I4/mmm Ba3In2O6(001) on P-3m1 Ba5Ta4O15(0001) / ML-r2SCAN+rVV10 with HSE06 band edges / VBO (film − the substrate) 1.15 eV
PtAgAuIn (F-43m) / ML-r2SCAN / formation enthalpy -0.25 eV atom⁻¹
Cs2BeSiS4 (P1) / ML-r2SCAN+rVV10 / estimated band gap 3.81 eV
Sc6GeS3 (C2/m), (1 5 1) slab / ML-r2SCAN / electron work function 3.24 eV
I4/mmm Ca4Sb2O(001)/F-43m BAs(110) stack, lattice match 2 / ML-r2SCAN+rVV10 with HSE06 band edges / VBO (film − the substrate) 0.35 eV
BaNi2Cu3 (Cmcm), (1 1 1) slab / ML-r2SCAN / surface energy γ 1.13 J m-2
amorphous titanium lanthanum gallium hafnium oxide (Ti0.33La0.27Ga0.25Hf0.15O1.74) / ML-r2SCAN+rVV10 (remark: a learned potential made the glass) / mass per unit volume 5.82 g cm⁻³
Sr4CdO5 (R-3m) / ML-r2SCAN / elastic shear modulus 52 GPa
AgIn5S8 (P2_1/m), (0 0 1) slab, from the bulk band edges / ML-HSE06 / IP 6.44 eV
lithium hydroxide chloride (Pnma) / ML-r2SCAN / effective mass of holes 7.2 m_0
CoTe8Pd2Rh (C2/m) / ML-r2SCAN+rVV10 / elastic shear modulus 27.7 GPa
NbAl28Ni41Ag7W (P4mm), (0 0 1) slab / ML-RPBE / *CH3 adsorption energy ΔE from RPBE 1.06 eV
YZnB5O10 (P2_1/c) / ML-r2SCAN / effective mass of holes 10.0 m_0
Ca4Al3Ga3Ir4W2 (P3m1) / ML-r2SCAN / bulk modulus B 89 GPa
Li2BaGeSe4 (I-42m) / ML-HSE06 / estimated band gap 2.28 eV
R-3m Ba3Nb2O8(0001)/P4/nmm BiOCl(001) stack / ML-r2SCAN+rVV10 with HSE06 band edges / VBO (film − the substrate) 2.46 eV